Properties predicted by machine learning for known or invented materials.

monolayer antimonene on Ir(100) was studied in ML-r2SCAN+rVV10, where its unrelaxed work of separation equals 2.55 J/m².